Estimates, from a fitted model

Columns: ML-estimated room-temperature resistivity [μΩ cm]; ML-estimated volume per atom [Å³]; ML-estimated formation enthalpy per atom [eV/atom]; ML-estimated thermal conductivity k [W/(m K)]; ML-estimated melting point T_m [K]
ZnSc6BS3, 87 18.03 -1.4 5.0 1805
TlNiHfC, 45.0 15.14 -0.42 20.1 1638
Rh3GdN, 110 14.22 -0.69 9.3 1736
Cr4N, 85 10.82 -0.22 8.9 1733
Sn3PdNd, 52 23.9 -0.71 15.6 1224
Al5Tm, 23.5 18.83 -0.28 34.5 1310
Nd6Si16Au7, 49.1 18.72 -0.58 17.5 1519
Ag0.7Sb0.3, 30.2 19.85 0.00 24.8 884
VSi, 58 13.20 -0.52 22.4 1995
Ga13Cu3Co4, 27.0 14.62 -0.24 29.1 886
Cu0.9Ag0.1, 2.56 12.35 0.02 288 1248
Tm9H6VO3, 131 15.14 -1.4 2.19 1606
PrSn12Ru4, 181 21.9 -0.29 3.37 1373
NaMn2AlGe3, 218 17.72 -0.20 3.48 1054
Al9Fe2La, 92 16.87 -0.35 4.97 1431
K0.4Na0.6, 12.1 51.8 -0.01 62 372
LaGeSb3, 83 28.1 -0.62 9.4 1112
OCo6Ti6, 49.6 12.84 -0.69 20.5 1677
Nb2Os3Lu, 94 17.05 -0.32 12.5 2636
Gd0.4La2.6Ni2B2N2.92, 76 14.00 -1.1 12.8 1852
NaAl0.98Ga0.02Si, 1897 21.3 -0.19 4.05 1042
Rh17Se15, 123 16.76 -0.38 8.7 1377
FeYbSb, 276 21.1 -0.62 3.10 1536
Sr3Ir4Pb12.8Sn0.2, 124 26.0 -0.27 6.6 980